crystal  space group  system  method  remark  result
orthorhombic Nb₄V₂Ge₅  Ibam  Vac_Ge⁰ center, Ge-rich  ML-r2SCAN meta-GGA  -  defect formation enthalpy ΔHf 1.84 eV
single-layer antimonene/HfSiS interface  -  -  ML-r2SCAN+rVV10 with HSE06 band edges  this method failed a lab check  Ec − EF at the interface 1.22 eV